CrGa2Br4 (I4/mmm, tetragonal) was studied in ML-r2SCAN+U+rVV10, where its predicted band gap equals 0.00 eV.